Rough figures, taken from calculations and perturbed at random

approximate HSE06 run on zinc-blende InP [F-43m], N on P's site next to P on In's site finished: binding energy (positive if they attract) (N_P(0) + P_In(+2) → N_P–P_In(+2)) = -0.29 eV
approximate HSE06 run on hexagonal GeO2, substitutional hafnium on the germanium site adjacent to substitutional aluminum on the germanium site finished: binding energy (positive if they attract) (between neutral defects) = 0.31 eV
approximate HSE06 run on β-Ga2O3 [C2/m], substitutional zinc on the gallium site adjacent to substitutional nitrogen on the oxygen site (remark: N_O–Zn_Ga(+6) is lower with its parts further apart; N_O–Zn_Ga(+6) may not be converged) finished: binding energy (positive if they attract) (N_O(+4) + Zn_Ga(+1) + h⁺ → N_O–Zn_Ga(+6)) = 1.15 eV
approximate HSE06 run on quartz (SiO2) [P3221], substitutional tin on the silicon site adjacent to substitutional carbon on the silicon site (remark: the host may rearrange around C_Si–Sn_Si(-1); the host may rearrange around C_Si–Sn_Si(-2)) finished: transition level above valence band (-1/-2) = 5.78 eV
approximate HSE06 run on monoclinic ZrO2 [P21/c], vacancy on the oxygen sublattice adjacent to substitutional gallium on the zirconium site finished: binding energy (positive if they attract) (Ga_Zr(-1) + v_O(+2) → Ga_Zr–v_O(+1)) = 1.08 eV
approximate HSE06 run on HfSiO4 [I41/amd], Al on Si's site next to Ti on Hf's site finished: transition level above valence band (-1/-2) = 4.47 eV
approximate HSE06 run on sinoite (Si2N2O), nitrogen-on-oxygen antisite defect adjacent to a nitrogen-on-oxygen antisite defect finished: binding energy (positive if they attract) (N_O(0) + N_O(0) → N_O–N_O(0)) = 0.43 eV
approximate HSE06 run on garnet Y3Al5O12, interstitial sulfur diffusion, doubly positive finished: migration barrier (in all three dimensions) = 1.72 eV